Values estimated by a neural network (not first-principles results).

ML-r2SCAN run on Ti4Ga3Al (No. 47) finished: elastic modulus c13 = 85 GPa